Estimates, from a fitted model

Columns: ML-estimated shear modulus G [GPa]; ML-estimated formation enthalpy [eV per atom]
rhombohedral Cr2 K2 O8 Sr1 (R-3m) 19.9 -2.26
Mg3Sb0.597As0.398Bi0.995Te0.01 16.6 -0.46
C1 O4 Zn2 32.7 -1.74
ZrNi0.5076Co1.3724Sn 71 -0.52
FeYbF6 25.3 -3.37
Li2Cu3PdF12 26.1 -2.07
iridium mononitride 130 0.20
Cr0.8Mn0.2B2 174 -0.39
Mn2.95Ga0.72Si0.28 67 -0.20
Mg0.99Mn0.01O2H2 36.9 -1.92
ZnGaNi2 (Fm-3m) 48.4 -0.39
Be1 Cl1 Nb3 O11 Yb2 60 -3.14
Co1 Fe1 Ir1 89 -0.08
Co1 Fe1 Si4 Tb1 84 -0.55
Ruddlesden–Popper Pr2SrAl2O7 105 -3.60
Mn2O 63 -1.16
Mg6 P5 Sb1 33.6 -0.63
I0.25Cl0.75F3 5.9 -0.97
Si0.2Cu0.8 57 -0.08
Ba2 O2 Te2 Zr1 27.9 -2.62
F6 Li3 Tl1 26.2 -2.67
Be1 Sb2 35.8 -0.04
Fe3 Nd2 O12 Si3 56 -2.86
Au0.06Pd0.94 47.8 -0.01